Calculated results with some random noise added

bcc Ta, diffusion of interstitial B by approximate r2SCAN => ΔEm for 3D migration 0.91 eV
C [Fd-3m], Mn migration by the interstitial mechanism, diamond-cubic, charge +1 by approximate r2SCAN => ΔEm for 3D migration 2.13 eV
zincblende ZnTe, diffusion of interstitial La, 3+ charge state by approximate r2SCAN (remark: The r2SCAN search in the smaller supercell gave a path whose top lies 0.3 eV above this path's highest saddle in that same cell) => ΔEm for 3D migration 0.77 eV
zincblende BN, diffusion of interstitial Mn, 2+ charge state, unpaired electrons: 1 by approximate r2SCAN (remark: If the spin changes on the way, to 3 unpaired electrons, the barrier in r2SCAN could be as low as 2.72 eV; If the spin changes on the way, to 3 unpaired electrons, the barrier in HSE06 could be as low as 2.59 eV) => ΔEm for 3D migration 2.64 eV
In2O3 [Ia-3], Ga migration by the interstitial mechanism, bixbyite, charge +3 by approximate r2SCAN => ΔEm for 3D migration 1.03 eV
zincblende CdTe, diffusion of interstitial Si, neutral charge state by approximate r2SCAN => ΔEm for 3D migration 0.23 eV
bulk 2H-MoS₂, diffusion of interstitial Hf, neutral charge state by approximate r2SCAN (remark: In r2SCAN a form with the displaced host atom further from the guest, or the host further rearranged, lies up to 0.3 eV below the lowest compact form; If the spin changes on the way, to 2 unpaired electrons, the barrier in r2SCAN could be as low as 1.14 eV) => Em in the (0 0 1) plane 1.18 eV
polar orthorhombic HfO₂, diffusion of interstitial Ni, 2+ charge state, unpaired electrons: 2 by approximate HSE06 => Em along [0 0 1] 2.17 eV
rutile GeO₂, diffusion of interstitial Co, 2+ charge state, unpaired electrons: 1 by approximate HSE06 (remark: By the program's test, r2SCAN's top is a crossing of two electronic states, and not a smooth saddle; If the spin changes on the way, to 3 unpaired electrons, the barrier in r2SCAN could be as low as 0.66 eV; If the spin changes on the way, to 3 unpaired electrons, the barrier in HSE06 could be as low as 0.41 eV) => Em along [0 0 1] 1.53 eV
wurtzite BeO, diffusion of the Cd_{Be}-V_{Be} complex, 2- charge state by approximate r2SCAN => Em in the (0 0 1) plane 2.14 eV
diamond-cubic Si, diffusion of the N_{Si}-V_{Si} complex, neutral charge state, unpaired electrons: 1 by approximate r2SCAN (remark: The program warned of excitonic_instability at the lowest form or on the highest hop, so an electronic state may not be the lowest) => ΔEm for 3D migration 3.37 eV
fcc Ag, diffusion of interstitial C by approximate r2SCAN => ΔEm for 3D migration 0.61 eV
orthorhombic YF₃, diffusion of interstitial Si, 4+ charge state by approximate r2SCAN (remark: 1 of the search's elastic bands or relaxations gave no result, which could hide a lower path) => Em along [0 1 0] 3 eV
bixbyite Sc₂O₃, diffusion of interstitial Cl, 1+ charge state by approximate r2SCAN => ΔEm for 3D migration 1.67 eV
Y2O3 [Ia-3], W migration by the interstitial mechanism, bixbyite, charge +6 by approximate r2SCAN (remark: In r2SCAN a form with the displaced host atom further from the guest, or the host further rearranged, lies up to 0.9 eV below the lowest compact form) => ΔEm for 3D migration 1.78 eV
diamond-cubic Ge, diffusion of interstitial Sn, 2+ charge state by approximate r2SCAN => ΔEm for 3D migration 1.32 eV